ML-r2SCAN with HSE06 band edges gives Cl on O's site in La2MgSnO6 (P21/c) (in the growth that favours it most) (remark: further charges may be stable) a formation energy with Fermi level in mid gap of 2.30 eV.

an ML model of the study of a defect (r2SCAN, against HSE06's band edges) predicts that interstitial Fe in Ba2CaO3 (P-3m1) (remark: further charges may be stable) has a defect's formation energy in mid-gap, under the growth that favours it of 0.89 eV.

ML-r2SCAN+rVV10 with HSE06 band edges predicts that P at the S position in MgS (P63mc) (defect formation energy minimized over growth conditions) (remark: further charges may be stable) has a formation energy with Fermi level in mid gap of 1.43 eV.

ML-r2SCAN+rVV10 with HSE06 band edges predicts that Zr at the Sb position in Sr5Sb2As (Pnma) (defect formation energy minimized over growth conditions) (remark: further charges may be stable) has a formation energy with Fermi level in mid gap of 2.20 eV.

ML-r2SCAN with HSE06 band edges predicts that H at the O position in CuAlO2 (P63/mmc) (defect formation energy minimized over growth conditions) (remark: further charges may be stable) has a formation energy with Fermi level in mid gap of 3.36 eV.

an ML model of the study of a defect (r2SCAN+rVV10, against HSE06's band edges, with one trapped carrier's self-interaction removed) predicts that Ga on Te's site in Be2TeSe (I-42d) (remark: further charges may be stable) has a defect's formation energy in mid-gap, under the growth that favours it of 3.13 eV.

an ML model of the study of a defect (r2SCAN, against HSE06's band edges) predicts that an interstitial H atom in TiSnO4 (Cmmm) (remark: further charges may be stable) has a defect's formation energy in mid-gap, under the growth that favours it of -0.37 eV.

ML-r2SCAN+rVV10 with HSE06 band edges predicts that Li on Be's site in Be3SeS2 (Fdd2) (in the growth that favours it most) (remark: further charges may be stable) has a formation energy with Fermi level in mid gap of 0.24 eV.

ML-r2SCAN with HSE06 band edges predicts that Ta on La's site in LaTaO4 (C2/c) (in the growth that favours it most) (remark: further charges may be stable) has a formation energy with Fermi level in mid gap of -0.12 eV.

ML-r2SCAN+rVV10 with HSE06 band edges predicts that S vacancy in W8Se9S16 (P-3) (in the growth that favours it most) (remark: further charges may be stable) has a formation energy with Fermi level in mid gap of 1.62 eV.

an ML model of the study of a defect (r2SCAN, against HSE06's band edges, with one trapped carrier's self-interaction removed) predicts that Zr on Ag's site in Ag2CdSiS4 (Pmn21) (remark: further charges may be stable) has a defect's formation energy in mid-gap, under the growth that favours it of 2.72 eV.

an ML model of the study of a defect (r2SCAN+rVV10, against HSE06's band edges, with one trapped carrier's self-interaction removed) predicts that Dy on Cd's site in Cd4Se3S (Pmn21) (remark: further charges may be stable) has a defect's formation energy in mid-gap, under the growth that favours it of 0.45 eV.

ML-r2SCAN with HSE06 band edges predicts that La at the Ga position in GaNO4 (P2/c) (defect formation energy minimized over growth conditions) (remark: further charges may be stable) has a formation energy with Fermi level in mid gap of 2.38 eV.

ML-r2SCAN with HSE06 band edges predicts that Ge at the vanadium position in CsNiV3O9 (P-6c2) (defect formation energy minimized over growth conditions) (remark: further charges may be stable) has a formation energy with Fermi level in mid gap of 1.42 eV.

an ML model of the study of a defect (r2SCAN, against HSE06's band edges) predicts that an interstitial H atom in Sr2Al6O11 (Pnnm) (remark: further charges may be stable) has a defect's formation energy in mid-gap, under the growth that favours it of 1.15 eV.

ML-r2SCAN with HSE06 band edges gives a native P interstitial in LiMg2Al2PTe4 (P21/c) (defect formation energy minimized over growth conditions) (remark: further charges may be stable) a formation energy with Fermi level in mid gap of 2.16 eV.

ML-r2SCAN+rVV10 with HSE06 band edges predicts that a vacancy on the Au sublattice in La3AuGeSe7 (P63) (defect formation energy minimized over growth conditions) (remark: further charges may be stable) has a formation energy with Fermi level in mid gap of 0.01 eV.

ML-r2SCAN+rVV10 with HSE06 band edges predicts that a Se-on-In antisite defect in In2Se2Te (I41md) (defect formation energy minimized over growth conditions) (remark: further charges may be stable) has a formation energy with Fermi level in mid gap of 1.42 eV.

ML-r2SCAN+rVV10 with HSE06 band edges gives a vacancy on the S sublattice in GeS3 (P-421m) (defect formation energy minimized over growth conditions) (remark: further charges may be stable) a formation energy with Fermi level in mid gap of 0.82 eV.

ML-r2SCAN+rVV10 with HSE06 band edges predicts that a vacancy on the Se sublattice in Ni2GeSe4 (Fd-3m) (defect formation energy minimized over growth conditions) (remark: further charges may be stable) has a formation energy with Fermi level in mid gap of 1.42 eV.

ML-r2SCAN with HSE06 band edges gives a vacancy on the O sublattice in FeVO4 (I41/a) (defect formation energy minimized over growth conditions) (remark: further charges may be stable) a formation energy with Fermi level in mid gap of 0.28 eV.

ML-r2SCAN with HSE06 band edges gives an interstitial H atom in Y6WO12 (R-3) (defect formation energy minimized over growth conditions) (remark: further charges may be stable) a formation energy with Fermi level in mid gap of 0.33 eV.

ML-r2SCAN+rVV10 with HSE06 band edges gives a S-on-Ge antisite defect in Tl2GeTe2S (Cmc21) (defect formation energy minimized over growth conditions) (remark: further charges may be stable) a formation energy with Fermi level in mid gap of 1.46 eV.

ML-r2SCAN with HSE06 band edges predicts that an Au-on-Bi antisite defect in BiAuSc2O6 (Imm2) (defect formation energy minimized over growth conditions) (remark: further charges may be stable) has a formation energy with Fermi level in mid gap of 1.29 eV.

ML-r2SCAN with HSE06 band edges gives a Te-on-Ag antisite defect in CaYAgTe3 (C2/m) (defect formation energy minimized over growth conditions) (remark: further charges may be stable) a formation energy with Fermi level in mid gap of 1.61 eV.

ML-r2SCAN with HSE06 band edges predicts that Ni at the Be position in SrBe2Si2O7 (Pmn21) (defect formation energy minimized over growth conditions) (remark: further charges may be stable) has a formation energy with Fermi level in mid gap of 1.08 eV.

ML-r2SCAN with HSE06 band edges gives S vacancy in Na3In3HfS8 (R-3m) (in the growth that favours it most) (remark: further charges may be stable) a formation energy with Fermi level in mid gap of 0.72 eV.

ML-r2SCAN with HSE06 band edges predicts that Cd at the Al position in AlP (F-43m) (defect formation energy minimized over growth conditions) (remark: further charges may be stable) has a formation energy with Fermi level in mid gap of 0.92 eV.

ML-r2SCAN+rVV10 with HSE06 band edges gives a vacancy on the Li sublattice in LiBe4P3 (R-3m) (defect formation energy minimized over growth conditions) (remark: further charges may be stable) a formation energy with Fermi level in mid gap of -0.04 eV.

an ML model of the study of a defect (r2SCAN+rVV10, against HSE06's band edges) predicts that Si on P's site in GePBr (Pnma) (remark: further charges may be stable) has a defect's formation energy in mid-gap, under the growth that favours it of 1.95 eV.

an ML model of the study of a defect (r2SCAN+rVV10, against HSE06's band edges) predicts that N at the Te position in MgTe (P63/mmc) (remark: further charges may be stable) has a defect's formation energy in mid-gap, under the growth that favours it of 2.13 eV.

ML-r2SCAN+rVV10 with HSE06 band edges gives F at the Te position in Li2Te3 (Pnma) (defect formation energy minimized over growth conditions) (remark: further charges may be stable) a formation energy with Fermi level in mid gap of 1.40 eV.